crystal  method  remark  tensile modulus [GPa]
amorphous Al2O3-BaO (44.9 mol% Al2O3, balance BaO)  ML-r²SCAN+rVV10  a learned potential made the glass  68
amorphous Zn77N23 oxide  ML-r²SCAN+rVV10  a learned potential made the glass  80
amorphous Si64Mo30Al6 oxide  ML-r²SCAN+rVV10  a learned potential made the glass  52
amorphous P2O5-ZnO-GeO2 (35.4 mol% ZnO and 10.8 mol% GeO2, balance P2O5)  ML-r²SCAN+rVV10  a learned potential made the glass  53